Output of a DFT surrogate (not calculations):

| Formula | Symmetry | System | Theory | Remark | (0/−1) thermodynamic transition level above the valence band edge [eV] |
|---|---|---|---|---|---|
| Ge₂ON₂ | Cmc2₁, orthorhombic | Ga substitutional on Ge (Ga_{Ge}) | ML-r2SCAN with HSE06 band edges | further charges may be stable | 1.4 |
| Ba₃Nb₂O₂(PO₄)₄ | P1̄, triclinic | C substitutional on O (C_{O}) | ML-HSE06 | further charges may be stable | 3.4 |
| ordered GeTe₀.₅Se₀.₅ | R3m, rhombohedral | N substitutional on Se (N_{Se}) | ML-r2SCAN+rVV10 with HSE06 band edges | further charges may be stable | 0.0 |
| arsenopyrite-type FeAsTe | - | Te vacancy defect (Vac_{Te}) | ML-r2SCAN with HSE06 band edges | further charges may be stable | 0.7 |
| Sr₂Bi₂O₅ | P2₁/m, monoclinic | Pb substitutional on Bi (Pb_{Bi}) | ML-r2SCAN with HSE06 band edges | further charges may be stable | 1.3 |
| Li₁₆SnGe₇S₂₄ | Ibam, orthorhombic | S antisite on the Ge site (S_{Ge}) | ML-HSE06 | further charges may be stable | 2.1 |
| CaSc₂TiO₆ | R3, rhombohedral | Co substitutional on Ti (Co_{Ti}) | ML-r2SCAN with HSE06 band edges | further charges may be stable | 2.0 |
| ScInSe₂ | R3m, rhombohedral | C substitutional on Se (C_{Se}) | ML-HSE06 | further charges may be stable | 0.0 |
| VSb₂PdClO₆ | R3̄m, rhombohedral | Cl antisite on the O site (Cl_{O}) | ML-r2SCAN with HSE06 band edges | further charges may be stable | 1.9 |
| W₂MoS₆ | P6̄m2, hexagonal | Al substitutional on S (Al_{S}) | ML-r2SCAN+rVV10 with HSE06 band edges | further charges may be stable | 0.6 |
| roterbärite (BiCuPdSe₃) | - | Sn substitutional on Bi (Sn_{Bi}) | ML-r2SCAN with HSE06 band edges | further charges may be stable | 0.1 |
| Ba₇Zr(BO₃)₆ | R3̄, rhombohedral | As substitutional on O (As_{O}) | ML-HSE06 | further charges may be stable | 2.9 |
| HfP₂S₆ | Fdd2, orthorhombic | N substitutional on S (N_{S}) | ML-r2SCAN+rVV10 with HSE06 band edges | further charges may be stable | 0.9 |
| GaAl3N4 | Pmn21 | Au on Ga's site | ML-r2SCAN with HSE06 band edges | further charges may be stable | 2.3 |
| BaGa₂Te₄ | Fddd, orthorhombic | Ga antisite on the Ba site (Ga_{Ba}) | ML-DD-RSH-CAM | further charges may be stable | 0.7 |
| Zn₂WO₄ | C2/c, monoclinic | N substitutional on O (N_{O}) | ML-r2SCAN with HSE06 band edges | further charges may be stable | 0.1 |
| RuS2 | Pa-3 | Ru vacancy | ML-HSE06 | further charges may be stable | 0.9 |
| NaLi7Al8C8 | Fddd | C vacancy | ML-HSE06 | further charges may be stable | 2.0 |
| CaZn3O4 | Cm | Li on Ca's site | ML-r2SCAN with HSE06 band edges | further charges may be stable | 1.3 |
| nowackiite (Cu₆Zn₃As₄S₁₂) | - | Li substitutional on Zn (Li_{Zn}) | ML-r2SCAN with HSE06 band edges | further charges may be stable | 0.0 |
| NaScO₂ | R3̄m, rhombohedral | Sc vacancy defect (Vac_{Sc}) | ML-r2SCAN with HSE06 band edges | further charges may be stable | 1.2 |
| MgSnAsN | I212121 | Ag on N's site | ML-r2SCAN+rVV10 with HSE06 band edges | further charges may be stable | 1.2 |
| gamma-MnP₄ | - | S substitutional on P (S_{P}) | ML-r2SCAN with HSE06 band edges | further charges may be stable | 1.6 |
| Rb₁₆Sn₂Ge₁₄Te₅S₃₅ | C2, monoclinic | Al substitutional on Ge (Al_{Ge}) | ML-r2SCAN with HSE06 band edges | further charges may be stable | 0.9 |